AgFeCr2 in Immm | ML-r²SCAN | imaginary dielectric function ε2 (interband only) at 2 eV 21
Fe3AlMgHf2 in P-6 | ML-r²SCAN | imaginary dielectric function ε2 (interband only) at 2 eV 22
Ba4Sr4AlGa10Au9 in Fmmm | ML-r²SCAN | imaginary dielectric function ε2 (interband only) at 2 eV 14
Nd9Y3Te16 in C2/m | ML-r²SCAN | imaginary dielectric function ε2 (interband only) at 2 eV 2.6